Estimates, from a fitted model

For each compound: ML-estimated band gap [eV]; ML-estimated thermal conductivity [W/mK]; ML-estimated melting temperature T_m [K]
Na₂Cr₄Se₄O₁₉: 2.90 2.9 1175
BaNb2TeO9: 3.33 1.6 1614
Ba₂Sc₀.₉₄TaGa₀.₀₆O₆: 4.42 4.5 2694
Sn₀.₉₉Cd₀.₀₁O₂: 3.81 74 2145
LiSmS₂: 3.04 2.1 1728
CoSn₂(CN)₆: 4.00 2.8 624
Cs₂AgSbTe₄: 0.69 0.40 822
TaCr2FeO10: 1.42 3.0 1202